{"formula": "Ta21Se4S3", "sg": "Cmmm, orthorhombic", "xc": "ML-DFT-r2SCAN", "ωp [eV]": 2.74}
{"formula": "Be12Rh3In", "sg": "Pmmm, orthorhombic", "xc": "ML-DFT-r2SCAN", "ωp [eV]": 4.66}